Neural-network predictions for materials that may not exist:

When CuZn(110) on VB(101) (CrB structure) is calculated with ML-r²SCAN+rVV10 (remark: this method failed a lab check), the work of separation is 3.31 J m-2.
When RbLi2PSe4 [I-42m] is calculated with ML-r²SCAN+rVV10, the K$_{0}$ is 25.0 GPa.
We ran ML-DFT (r2SCAN) on orthorhombic Ag$_{2}$CdTiS$_{4}$ [Pmn2$_{1}$] and found that its r2SCAN-calculated ε$_{inf}$ is 7.12.
When orthorhombic Ca$_{17}$Zr$_{17}$Mo$_{2}$O$_{36}$ [Pmmn] is calculated with ML-hybrid DFT (HSE06), the estimated band gap is 0.60 eV.
We ran ML-hybrid DFT (HSE06) on rhombohedral Cs$_{3}$Te$_{4}$ [R-3m] and found that its estimated band gap is 0.61 eV.
We ran ML-hybrid DFT (HSE06) on hexagonal Eu$_{3}$Cl$_{3}$Br$_{5}$ [P-62m] and found that its estimated band gap is 0.00 eV.
We ran ML-DFT (r2SCAN) on a dilute Sc solute in Hf [P6/mmm] and found that its enthalpy of dissolution of the solute from its elemental form is 0.03 eV.
We ran ML-DFT (r2SCAN) on orthorhombic BeTiN$_{2}$ [Pnma] and found that its hole effective mass m$_{p}$* is 0.59 m₀.
When Sr6Ti2Sb3As8 [P4/mbm] is calculated with ML-r²SCAN+rVV10, the Drude plasma frequency is 2.25 eV.
We ran ML-r²SCAN+rVV10 on monoclinic Sb$_{4}$TeSe$_{5}$ [P2/m] and found that its CBM effective mass is 0.191 m₀.
We ran ML-r²SCAN and HSE06 on rhombohedral Y$_{8}$Al$_{7}$CrO$_{24}$ [R-3m] and found that its static dielectric constant ε$_{0}$ is 18.6.
We ran ML-r²SCAN+rVV10 on ZrN(100)/ML antimonene and found that its work of separation without relaxation is 1.41 J m-2.
We ran ML-hybrid DFT (HSE06) on non-crystalline SiO$_{2}$-TiO$_{2}$ (molar ratio 85:15) (remark: a learned potential made the glass) and found that its estimated bandgap with tail states is 5.29 eV.
We ran ML-r²SCAN+rVV10 on a (110)-oriented monoclinic Fe$_{2}$Si$_{2}$O$_{7}$ surface [C2/c] and found that its ionization energy is 7.24 eV.
When Ti alloyed with Be (T = 400 K) is calculated with ML-DFT (r2SCAN), the intergranular segregation free energy is -0.39 eV.
When Pnma PtSi(100) on P-43m Cu3VS4(100) is calculated with ML-r²SCAN+rVV10 with HSE06 band edges (remark: this method failed a lab check), the Φ$_{Bn}$ is 0.69 eV.